Neural-network predictions (not simulated directly).

When F7GaMgNa2 weberite is calculated with ML-r²SCAN+U and HSE06, the wavenumber of the highest-lying longitudinal polar phonon is 655 cm-1. When KLi3Te2 (Fd-3m) is calculated with ML-r2SCAN meta-GGA, the wavenumber of the highest-lying longitudinal polar phonon is 356 cm-1. When MgTe7Th3 (#136) is calculated with ML-PBEsol+U, the wavenumber of the highest-lying longitudinal polar phonon is 224 cm-1. When As2Cs3Sc (#15) is calculated with ML-r²SCAN and r²SCAN+rVV10, the wavenumber of the highest-lying longitudinal polar phonon is 311 cm-1. We ran ML-r²SCAN+U and HSE06 on Ga2Mg2MnO9V (#2) and found that its wavenumber of the highest-lying longitudinal polar phonon is 844 cm-1. When ScF3 (Pm-3m) is calculated with ML-r2SCAN meta-GGA, the wavenumber of the highest-lying longitudinal polar phonon is 663 cm-1. We ran ML-r²SCAN+U and HSE06 on AgCrF6Pd (#163) and found that its wavenumber of the highest-lying longitudinal polar phonon is 543 cm-1. When Ca2GeNa4Se2 (#164) is calculated with ML-r²SCAN and r²SCAN+rVV10, the wavenumber of the highest-lying longitudinal polar phonon is 244 cm-1. We ran ML-r²SCAN+U+rVV10 and HSE06 on Tl2FeF5 (P-4) and found that its wavenumber of the highest-lying longitudinal polar phonon is 578 cm-1. When AlS3SeYZn (#2) is calculated with ML-r2SCAN meta-GGA, the wavenumber of the highest-lying longitudinal polar phonon is 487 cm-1. When CoF8HfZn (#4) is calculated with ML-r²SCAN and r²SCAN+rVV10, the wavenumber of the highest-lying longitudinal polar phonon is 622 cm-1. We ran ML-r2SCAN meta-GGA on cesium oxalate (#14) and found that its wavenumber of the highest-lying longitudinal polar phonon is 1633 cm-1.